Estimated by a model fitted to DFT

When Te on O's site next to interstitial Na in alpha-quartz SiO2 in P3221 is calculated with surrogate HSE06, the pair binding energy for neutral pair from neutral constituents (energy released on pairing) is 1.36 eV.
We ran surrogate HSE06 on Ge on Si's site next to a vacancy of C in 3C-SiC in F-43m (remark: shallow levels aren't counted) and found that its ε(1+/2+) − Ev is 1.7 eV.
When the boron–lutetium complex (BHf–LuHf) in ferroelectric orthorhombic hafnium dioxide is calculated with estimated HSE06 (remark: shallow levels aren't counted), the ε(3-/2-) − Ev is 5.54 eV.
We ran ML-HSE06 on the zirconium–iron complex (Zr_Ga–Fe_i) in monoclinic gallia and found that its pair binding energy for (Zr_Ga-Fe_i)^{••} formed from Zr_Ga^{•} + Fe_i^{•} (energy released on pairing) is -0.47 eV.